Throughout this document, values are a machine-learned model's estimates of what the named functional would produce, not calculations or measurements. Some random noise has been added.

For the binding energy of the added interstitial of the dopant-decorated vacancy Te2V in Si (Fd-3m) after capturing the Ti interstitial (remark: all defects neutral), ML-predicted HSE06 yields 1.74 eV.
Property: attachment energy (one extra neutral interstitial joining a neutral cluster, positive if bound); system: an extra Mn atom between lattice sites trapped by a vacancy with three B on neighbouring lattice sites in Si (Fd-3m); ML-predicted HSE06 value: about 3.3 eV.
The ML-predicted r2SCAN+rVV10 functional places the relaxed work of separation (impurity left on the energetically preferred surface) for orthorhombic perovskite-type LaScO3(100) covered first with 5.8 atoms/nm² of H and then with Cu(111) (remark: this method failed a lab check: a work of adhesion's change between two substrates) at 1.2 J/m2.
Going by ML-predicted HSE06, the pair dissociation energy (energy needed to split the neutral pair into isolated neutral defects) for the Na interstitial captured by a vacancy on the Ga sublattice in zinc-blende GaAs should be 2.8 eV.
In the case of a film of Cd(0001) on LiNbO3(11-20) (lithium niobate structure) with P impurities at 9.8e14 cm⁻² at the interface (remark: this method failed a lab check: a work of adhesion's change between two substrates), the separation energy per unit area (after relaxation, impurity kept on the side that minimizes the energy) from ML-predicted r2SCAN+rVV10 is 0.2 J/m2.
